According to ML-DFT-HSE06, C13H16O3 (P21) has an estimated band gap of 4.8 eV.

According to ML-DFT-r2SCAN, a dilute solid solution of niobium in hexagonal cobalt (P63/mmc, hexagonal) has a heat of solution from its element of 0.0 eV.

According to ML-r2SCAN with HSE06's shift, amorphous hafnium silicon oxynitride (Si/(Hf+Si) = 0.49, N/(N+O) = 0.44) (remark: a learned potential made the glass; this method failed a lab check) has an estimated Tauc gap of 3.9 eV.

At the ML-DFT-r2SCAN level, a Si3Au electrode on ZrO2 (remark: a learned potential made the glass) shows a unrelaxed work of separation of 2.1 J/m².

According to ML-DFT-r2SCAN, a tetragonal GeRe2O6(110) slab (P42/mnm, tetragonal) has an ionization energy of 5.7 eV.

According to ML-DFT-r2SCAN, trigonal Rb2Ti6O6N3 (P-31m, trigonal) (remark: without LO-TO splitting) has a highest zone-center phonon frequency of 719 cm-1.

At the ML-DFT-r2SCAN level, amorphous Fe0.86Co0.06B0.08 alloy (remark: a learned potential made the glass) shows a density of 7.6 g/cm³.

At the ML-DFT-r2SCAN level, orthorhombic MgHgPtO4 (Imma, orthorhombic) shows a mean electron effective mass of 0.4 m_e.